{"compound": "GaSb/Zn0.25Cd0.75Se on ZnTe(110)", "method": "ML-HSE06 + SOC", "estimated first layer's gap [eV]": 0.62}
{"compound": "Al0.125Ga0.875As/Al0.5625Ga0.4375As interface on a (001) GaAs substrate", "method": "ML-HSE06 + SOC", "estimated first layer's gap [eV]": 1.44}
{"compound": "GaSb/In0.0625Al0.9375P0.0625Sb0.9375 interface on a (001) GaSb substrate", "method": "ML-HSE06 + SOC", "estimated first layer's gap [eV]": 0.58}
{"compound": "In0.1875Al0.125Ga0.6875As/ZnSe interface on a (001) GaAs substrate", "method": "ML-HSE06 + SOC", "estimated first layer's gap [eV]": 1.24}
{"compound": "Al0.9375Ga0.0625As0.875P0.125/GaAs interface on a (001) GaAs substrate", "method": "ML-HSE06 + SOC", "estimated first layer's gap [eV]": 1.97}
{"compound": "InP0.0625Sb0.9375/AlAs0.8125Sb0.1875 interface on a (001) GaAs substrate", "method": "ML-HSE06 + SOC", "estimated first layer's gap [eV]": 0.091}
{"compound": "Al0.25Ga0.75N/In0.3125Al0.1875Ga0.5N on GaN(10−10)", "method": "ML-HSE06 + SOC", "estimated first layer's gap [eV]": 3.63}
{"compound": "Hg0.3125Cd0.6875Se/AlSb on GaSb(001)", "method": "ML-HSE06 + SOC", "estimated first layer's gap [eV]": 0.75}
{"compound": "In0.1875Al0.8125P/In0.0625Al0.75Ga0.1875As0.3125P0.6875 interface on a (001) GaAs substrate", "method": "ML-HSE06 + SOC", "estimated first layer's gap [eV]": 2.01}
{"compound": "In0.75Al0.25P/Si0.9375Sn0.0625 interface on a (001) Si0.5Ge0.5 substrate", "method": "ML-HSE06 + SOC", "estimated first layer's gap [eV]": 1.81}
{"compound": "GaAs/In0.125Al0.875As0.5Sb0.5 on AlAs0.375Sb0.625(001)", "method": "ML-HSE06 + SOC", "estimated first layer's gap [eV]": 0.424}
{"compound": "GaAs0.4375P0.5625/In0.25Ga0.75As0.4375P0.5625 interface on a (001) Al0.5625Ga0.4375P substrate", "method": "ML-HSE06 + SOC", "estimated first layer's gap [eV]": 1.90}
{"compound": "In0.5625Al0.4375P/In0.1875Al0.75Ga0.0625As on In0.125Ga0.875As(001)", "method": "ML-HSE06 + SOC", "estimated first layer's gap [eV]": 2.20}
{"compound": "ZnS0.625Te0.375/In0.125Al0.0625Ga0.8125As0.3125P0.6875 interface on a (001) GaAs substrate", "method": "ML-HSE06 + SOC", "estimated first layer's gap [eV]": 2.01}
{"compound": "GaAs0.75P0.1875Sb0.0625/Si0.625Ge0.375 interface on a (001) Si substrate", "method": "ML-HSE06 + SOC", "estimated first layer's gap [eV]": 1.05}
{"compound": "In0.5Al0.5As0.5625P0.4375/In0.8125Ga0.1875As0.5P0.5 on InP(001)", "method": "ML-HSE06 + SOC", "estimated first layer's gap [eV]": 1.73}
{"compound": "In0.3125Ga0.6875As0.25Sb0.75/Al0.5In0.5Sb on InAs(001)", "method": "ML-HSE06 + SOC", "estimated first layer's gap [eV]": 0.300}
{"compound": "GaN/Cd0.0625Zn0.9375O interface on a (10−10) ZnO substrate", "method": "ML-HSE06 + SOC", "estimated first layer's gap [eV]": 2.91}
{"compound": "Cd0.625Mg0.375Te/CdS0.1875Se0.3125Te0.5 on CdTe(001)", "method": "ML-HSE06 + SOC", "estimated first layer's gap [eV]": 1.84}
{"compound": "In0.1875Al0.8125P/Al0.6875Ga0.3125P interface on a (001) AlP substrate", "method": "ML-HSE06 + SOC", "estimated first layer's gap [eV]": 2.10}
{"compound": "In0.1875Ga0.8125As0.5Sb0.5/Al0.25Ga0.75As0.0625Sb0.9375 interface on a (001) ZnTe substrate", "method": "ML-HSE06 + SOC", "estimated first layer's gap [eV]": 0.342}
{"compound": "InAs0.25P0.75/Cd0.4375Mg0.5625S interface on a (001) GaAs substrate", "method": "ML-HSE06 + SOC", "estimated first layer's gap [eV]": 1.11}
{"compound": "GaAs/Al0.1875Ga0.8125As0.9375Sb0.0625 on In0.25Al0.75As(001)", "method": "ML-HSE06 + SOC", "estimated first layer's gap [eV]": 0.99}
{"compound": "In0.8125Ga0.1875As0.6875P0.3125/In0.75Al0.25Sb0.25P0.75 interface on a (001) GaAs0.4375Sb0.5625 substrate", "method": "ML-HSE06 + SOC", "estimated first layer's gap [eV]": 0.71}
{"compound": "CdS/GaP interface on a (110) GaAs substrate", "method": "ML-HSE06 + SOC", "estimated first layer's gap [eV]": 2.05}
{"compound": "Ge0.9375Sn0.0625/Si0.5625Ge0.4375 interface on a (001) Si0.25Ge0.75 substrate", "method": "ML-HSE06 + SOC", "estimated first layer's gap [eV]": 0.515}
{"compound": "In0.5Ga0.5P/In0.625Ga0.375P interface on a (001) GaP0.75Sb0.25 substrate", "method": "ML-HSE06 + SOC", "estimated first layer's gap [eV]": 2.00}
{"compound": "In0.125Ga0.875As/In0.5Ga0.5P interface on a (001) Si0.46875Ge0.53125 substrate", "method": "ML-HSE06 + SOC", "estimated first layer's gap [eV]": 1.07}
{"compound": "In0.1875Ga0.8125As/Al0.875Ga0.125As0.875P0.125 interface on a (001) Zn0.3125Mg0.6875S substrate", "method": "ML-HSE06 + SOC", "estimated first layer's gap [eV]": 1.05}
{"compound": "In0.6875Al0.3125As0.9375P0.0625/AlAs0.125Sb0.875 interface on a (001) InP substrate", "method": "ML-HSE06 + SOC", "estimated first layer's gap [eV]": 1.06}
{"compound": "In0.1875Ga0.8125As0.25P0.75/Al0.125Ga0.875As0.1875Sb0.8125 interface on a (001) In0.6875Ga0.3125As substrate", "method": "ML-HSE06 + SOC", "estimated first layer's gap [eV]": 0.79}
{"compound": "Al0.75Ga0.25N/In0.1875Al0.5Ga0.3125N interface on a (0001) ZnO substrate", "method": "ML-HSE06 + SOC", "estimated first layer's gap [eV]": 4.11}